Estimated by a model fitted to DFT

When a missing Hf atom paired with the vanadium interstitial in monoclinic HfO₂ is calculated with ML-predicted HSE06, the pair binding energy (energy cost of separating the pair) for (v(Hf)–vanadiumᵢ)[+] from v(Hf)[2−] + vanadiumᵢ[3+] is 4.8 eV.
We ran surrogate HSE06 on the La-Se pair (La(Ga)–Se(O)) in beta-Ga₂O₃ (space group No. 12) and found that its pair binding energy (energy cost of separating the pair) for Fermi energy at the conduction band edge is -0.12 eV.
We ran ML-estimated HSE06 on the Br-C pair (Br(O)–C(Al)) in corundum (Al₂O₃) and found that its pair binding energy (energy cost of separating the pair) for (Br(O)–C(Al))[0] from Br(O)[+] + C(Al)[−] is 1.96 eV.
We ran surrogate HSE06 on migration of the Cl(Si)–v(Si) pair in SiC (space group No. 216) (3C, q=-2) and found that its migration barrier is 4.62 eV.
When P migration by the interstitial mechanism in YOF (space group R-3m) (rhombohedral, charge +1) is calculated with ML-predicted r²SCAN, the migration barrier is 1.16 eV.
We ran estimated HSE06 on the C-I pair (C(Si)–I(N)) in β-Si₃N₄ (space group No. 176) and found that its pair binding energy (energy cost of separating the pair) for Fermi energy at mid-gap is 2.59 eV.
We ran ML-HSE06 on the Nb-Si pair (Nb(B)–Si(As)) in cubic BAs (space group No. 216) (remark: shallow levels aren't counted) and found that its transition level ε(0/−) measured from the VBM is 1.67 eV.
We ran ML-r²SCAN on Na migration by the interstitial mechanism in ZrO2 (space group P21/c) (monoclinic, charge +1) and found that its migration barrier is 2.03 eV.
We ran ML-predicted HSE06 on a vacancy of O next to interstitial Na in alpha-quartz SiO2 (space group P3221) and found that its pair binding energy (energy cost of separating the pair) for (v(O)–Naᵢ)[0] from v(O)[0] + Naᵢ[0] is 1.35 eV.
We ran surrogate HSE06 on Sn on In's site next to W on In's site in CuAu-I ordered InGaAs2 (space group P-4m2) (an ordered alloy) and found that its pair binding energy (energy cost of separating the pair) for (Sn(In)–W(In))[2+] from Sn(In)[+] + W(In)[+] is -0.23 eV.
We ran ML-HSE06 on the In-Ni pair (In(Ga)–Niᵢ) in gallium arsenide (GaAs) (remark: shallow levels aren't counted) and found that its transition level ε(+/0) measured from the VBM is 0.21 eV.
When the Ti-W pair (Ti(Hf)–W(Hf)) in hafnium zirconium oxide (HfZrO₄) (space group No. 7) (modeled as an ordered alloy) is calculated with estimated HSE06, the pair binding energy (energy cost of separating the pair) for Fermi energy at the conduction band edge is -0.86 eV.
When W migration by the interstitial mechanism in BeO (space group P63mc) (wurtzite, charge +2) is calculated with surrogate r²SCAN, the migration barrier is 2.4 eV.
We ran ML-HSE06 on the Mg-Cl pair (Mg(Ga)–Clᵢ) in gallium antimonide (GaSb) and found that its pair binding energy (energy cost of separating the pair) for (Mg(Ga)–Clᵢ)[0] from Mg(Ga)[−] + Clᵢ[+] is 0.58 eV.
We ran ML-predicted HSE06 on the Fe-Sn pair (Fe(Ge)–Sn(Ge)) in tetragonal GeO₂ (remark: shallow levels aren't counted) and found that its transition level ε(0/−) measured from the VBM is 1.45 eV.
We ran ML-estimated HSE06 on Mo on Ga's site next to Y on Ga's site in wurtzite GaN (space group P63mc) and found that its pair binding energy (energy cost of separating the pair) for Fermi energy at mid-gap is 0.18 eV.
We ran ML-predicted HSE06 on Bi on Ge's site next to a vacancy of Ge in diamond-cubic Ge (space group Fd-3m) and found that its pair binding energy (energy cost of separating the pair) for (Bi(Ge)–v(Ge))[3−] from Bi(Ge)[+] + v(Ge)[4−] is 1.75 eV.
When the vacancy-Mn pair (v(O)–Mnᵢ) in hexagonal La₂O₃ is calculated with ML-predicted HSE06, the pair binding energy (energy cost of separating the pair) for (v(O)–Mnᵢ)[6+] from v(O)[2+] + Mnᵢ[4+] is -0.65 eV.
We ran surrogate HSE06 on the Cu-O pair (Cu(In)–Oᵢ) in indium phosphide (InP) and found that its pair binding energy (energy cost of separating the pair) for Fermi energy at the conduction band edge is 0.14 eV.
We ran ML-predicted HSE06 on the Sb-Li pair (Sb(Si)–Liᵢ) in Si and found that its pair binding energy (energy cost of separating the pair) for (Sb(Si)–Liᵢ)[2+] from Sb(Si)[+] + Liᵢ[+] is -0.4 eV.
We ran estimated HSE06 on the C-F pair (C(S)–F(S)) in cubic ZnS (remark: shallow levels aren't counted) and found that its transition level ε(3+/+) measured from the VBM is 0.03 eV.
We ran ML-HSE06 on the Cd-Si pair (Cd(Sr)–Si(Ti)) in tetragonal SrTiO₃ (remark: shallow levels aren't counted) and found that its transition level ε(+/0) measured from the VBM is 0.46 eV.
When the Ga-P pair (Ga(O)–P(Si)) in HfSiO₄ (space group No. 141) is calculated with surrogate HSE06, the pair binding energy (energy cost of separating the pair) for (Ga(O)–P(Si))[0] from Ga(O)[−] + P(Si)[+] is 1.6 eV.
When Li on Mo's site next to Si on Mo's site in 2H-MoS2 (space group P63/mmc) is calculated with ML-estimated HSE06, the pair binding energy (energy cost of separating the pair) for (Li(Mo)–Si(Mo))[3−] from Li(Mo)[2−] + Si(Mo)[−] is 0.29 eV.
When I interstitial migration in zinc selenide (ZnSe) (q=+1) is calculated with surrogate HSE06, the migration barrier is 0.77 eV.
When the C-vacancy pair (C(Al)–v(N)) in aluminum nitride (AlN) is calculated with ML-HSE06 (remark: shallow levels aren't counted), the transition level ε(0/−) measured from the VBM is 4.34 eV.
When the Al-Ca pair (Al(Si)–Ca(Si)) in zircon (ZrSiO₄) is calculated with surrogate HSE06 (remark: shallow levels aren't counted), the transition level ε(2−/3−) measured from the VBM is 2.35 eV.
When Sn migration by the interstitial mechanism in WS2 (space group P63/mmc) (bulk 2H, charge 0) is calculated with surrogate r²SCAN, the migration barrier is 1.21 eV.
We ran surrogate r²SCAN on migration of the Nb(Ca)–v(Ca) pair in calcium fluoride (CaF₂) (space group No. 225) (fluorite-type, q=+1) and found that its migration barrier is 3.02 eV.
We ran ML-predicted HSE06 on the Si-vacancy pair (Si(Te)–v(Te)) in zinc telluride (ZnTe) and found that its pair binding energy (energy cost of separating the pair) for neutral pair from neutral constituents is 2.04 eV.
When Be at a substitutional site paired with vanadium at a substitutional site in cubic diamond (C) is calculated with ML-predicted HSE06 (remark: shallow levels aren't counted), the transition level ε(+/0) measured from the VBM is 1.49 eV.
When the C-Na pair (Cᵢ–Naᵢ) in 2H-WSe₂ is calculated with ML-HSE06 (remark: shallow levels aren't counted), the transition level ε(0/−) measured from the VBM is 1.43 eV.